Surrogate-model predictions

| Compound | Method | Remark | Work of separation [J/m²] |
|---|---|---|---|
| CoGa (110) (Pm-3m)/CuAl (001) (C2/m) junction | ML-r2SCAN+rVV10 | - | 2.78 |
| Ir3Si4 (100) (Pnma)/lithium bromide (110) (Fm-3m) junction | ML-r2SCAN+rVV10 | this method failed a lab check: work of separation | 0.5 |
| P63/mmc MnAs(10-10) on F-43m ZnSe(110) | ML-r2SCAN+rVV10 | this method failed a lab check: work of separation | 0.42 |
| molybdenum disilicide (110) (I4/mmm)/lanthanum tristannide (111) (Pm-3m) junction | ML-r2SCAN+rVV10 | - | 1.96 |
| Ni(001) on Sr2TiO4(001) (K2NiF4 structure) | ML-r2SCAN+rVV10 | this method failed a lab check: a work of adhesion's change between two substrates | 1.19 |
| discandium carbide (0001) (P-3m1)/cesium peroxide (010) (Immm) junction | ML-r2SCAN+rVV10 | this method failed a lab check: work of separation | 3.94 |
| lithium telluride (111) (Fm-3m)/gallium phosphide (111)A (F-43m) junction | ML-r2SCAN+rVV10 | - | 0.62 |
| TiPtGe (110) (F-43m)/CaPtO3 (001) (Cmcm) junction | ML-r2SCAN+rVV10 | - | 2.5 |
| iridium (110) (Fm-3m)/Pd2B (110) (Pnnm) junction | ML-r2SCAN+rVV10 | - | 3.85 |
| aluminum antimonide (100) (F-43m)/Cs2HgO2 (001) (I4/mmm) junction | ML-r2SCAN+rVV10 | - | 0.9 |
| Fm-3m Pt(111) on F-43m ZrCoBi(110) | ML-r2SCAN+rVV10 | this method failed a lab check: work of separation | 3.66 |
| zirconium dodecaboride (110) (Fm-3m)/niobium-germanium (100) (Pm-3n) junction | ML-r2SCAN+rVV10 | - | 4.46 |
| nickel nitride (10-11) (P6322)/titanium disilicide (021) (Cmcm) junction | ML-r2SCAN+rVV10 | - | 4.23 |
| iron platinum (100) (P4/mmm)/platinum (100) (Fm-3m) junction | ML-r2SCAN+rVV10 | - | 5.17 |
| lead (111) deposited on zirconia (100) (polar orthorhombic hafnia type) | ML-r2SCAN+rVV10 | this method failed a lab check: a work of adhesion's change between two substrates | 0.45 |
| pentamolybdenum trisilicide (110) (I4/mcm)/lutetium niobate (010) (C2/c) junction | ML-r2SCAN+rVV10 | this method failed a lab check: work of separation | 1.26 |